Q: What does ML-r²SCAN+rVV10 give for magnesium sulfide (Mg2S5) in Aem2 (absolute temperature 300 K)?
A: The isotopically pure lattice thermal conductivity is 3 W/m·K.

Q: What does ML-r²SCAN give for Cu2Sb2SiS6 in Cc (absolute temperature 300 K)?
A: The isotopically pure lattice thermal conductivity is 1.2 W/m·K.

Q: What does ML-r²SCAN+rVV10 give for ScSbTe3 in P2/m?
A: The lattice contribution to the thermal conductivity at room temperature (directional average, single isotope per element, r2SCAN + BTE) is 2.6 W/m·K.

Q: What does ML-r²SCAN give for thulium vanadium oxide (TmVO4) in P-1 (absolute temperature 300 K)?
A: The isotopically pure lattice thermal conductivity is 4 W/m·K.

Q: What does ML-r²SCAN+rVV10 give for Be4Te3Se in P-4m2?
A: The lattice contribution to the thermal conductivity at room temperature (directional average, single isotope per element, r2SCAN + BTE) is 62 W/m·K.

Q: What does ML-r²SCAN give for Er2Y2SrI2O12 in P-1 (absolute temperature 300 K)?
A: The isotopically pure lattice thermal conductivity is 2.6 W/m·K.

Q: What does ML-r²SCAN give for CuH34C33S2N6 in P-1?
A: The lattice contribution to the thermal conductivity at room temperature (directional average, single isotope per element, r2SCAN + BTE) is 1.7 W/m·K.

Task: estimate the ML-r²SCAN+rVV10 result for LaLiCs2At6 in Fm-3m.
Answer: lattice contribution to the thermal conductivity at room temperature (directional average, single isotope per element, r2SCAN + BTE) 0.4 W/m·K

Task: estimate the ML-r²SCAN result for strontium lead sulfide (Sr2Pb3S8) in R-3m.
Answer: lattice contribution to the thermal conductivity at room temperature (directional average, single isotope per element, r2SCAN + BTE) 2.7 W/m·K

Q: What does ML-r²SCAN+U give for lutetium cobalt fluoride (LuCoF5) in C2/c (absolute temperature 300 K)?
A: The isotopically pure lattice thermal conductivity is 2.8 W/m·K.

Task: estimate the ML-r²SCAN result for barium scandium niobium oxide (Ba2ScNbO6) in Fm-3m (absolute temperature 300 K).
Answer: isotopically pure lattice thermal conductivity 7 W/m·K

Q: What does ML-r²SCAN give for calcium copper sulfide (CaCu2S4) in Pmna (absolute temperature 300 K)?
A: The isotopically pure lattice thermal conductivity is 2.6 W/m·K.

Q: What does ML-r²SCAN give for RaGa2O4 in P63 (temperature: 300)?
A: The lattice contribution to the thermal conductivity at room temperature (directional average, single isotope per element, r2SCAN + BTE) is 1.0 W/m·K.

Task: estimate the ML-r²SCAN+rVV10 result for Cs2BrCl5 in P21/m (absolute temperature 300 K).
Answer: isotopically pure lattice thermal conductivity 0.5 W/m·K

Task: estimate the ML-r²SCAN result for CPN3 in C2/c (absolute temperature 300 K).
Answer: isotopically pure lattice thermal conductivity 17 W/m·K

Q: What does ML-r²SCAN give for titanium vanadium oxide (Ti2V4O9) in P-3c1 (absolute temperature 300 K)?
A: The isotopically pure lattice thermal conductivity is 13 W/m·K.

Task: estimate the ML-r²SCAN result for Cd2GeSiAs4 in I-4.
Answer: lattice contribution to the thermal conductivity at room temperature (directional average, single isotope per element, r2SCAN + BTE) 7 W/m·K

Task: estimate the ML-r²SCAN+rVV10 result for Bi4Co7Ti6HfSb3 in F-43m (temperature: 300).
Answer: lattice contribution to the thermal conductivity at room temperature (directional average, single isotope per element, r2SCAN + BTE) 11 W/m·K

Task: estimate the ML-r²SCAN result for magnesium aluminum tin nitride (MgAl2SnN4) in I-42m (absolute temperature 300 K).
Answer: isotopically pure lattice thermal conductivity 73 W/m·K

Task: estimate the ML-r²SCAN+rVV10 result for K2MgSnSe5 in I41md (temperature: 300).
Answer: lattice contribution to the thermal conductivity at room temperature (directional average, single isotope per element, r2SCAN + BTE) 0.5 W/m·K

Task: estimate the ML-r²SCAN result for YKSiS4 in P21.
Answer: lattice contribution to the thermal conductivity at room temperature (directional average, single isotope per element, r2SCAN + BTE) 1.0 W/m·K

Q: What does ML-r²SCAN give for strontium scandium arsenide (Sr3ScAs3) in Cmce (absolute temperature 300 K)?
A: The isotopically pure lattice thermal conductivity is 1.5 W/m·K.

Task: estimate the ML-r²SCAN+U result for Gd2NiTeO6 in C2/c (absolute temperature 300 K).
Answer: isotopically pure lattice thermal conductivity 3 W/m·K

Task: estimate the ML-r²SCAN+U result for iron uranium oxide (Fe2UO6) in P-31m (absolute temperature 300 K).
Answer: isotopically pure lattice thermal conductivity 10 W/m·K